Estimated by a model fitted to DFT

compound & functional & remark & work per unit area to separate the interface into two free surfaces [J m-2] \\
\hline
HoTl (100) on a GaAs (100) substrate & ML-estimated r2SCAN+rVV10 & this method failed a lab check: work of separation & 2.97 \\
P63/mmc Cr2AlC(0001) on Pm-3m FeNi3(100) & ML-estimated r2SCAN+rVV10 & - & 6.15 \\
ZrCl₂ (0001) on a BaHfN₂ (001) substrate & ML-estimated r2SCAN+rVV10 & - & 0.33 \\
hexagonal GaN (101̄0) on a BaSe (100) substrate & ML-estimated r2SCAN+rVV10 & - & 0.7 \\
P-6m2 NbN(10-10) on Fm-3m Pt(111) & ML-estimated r2SCAN+rVV10 & - & 2.38 \\
Bi₂Ru₂O₇ (111) on a MgI₂ (0001) substrate & ML-estimated r2SCAN+rVV10 & this method failed a lab check: work of separation & 0.36 \\
Pm-3m NbRh3(100) on P63mc ZnO(11-20) & ML-estimated r2SCAN+rVV10 & this method failed a lab check: work of separation & 3.23 \\
CoGe (001) on a Pt (111) substrate & ML-estimated r2SCAN+rVV10 & - & 3.72 \\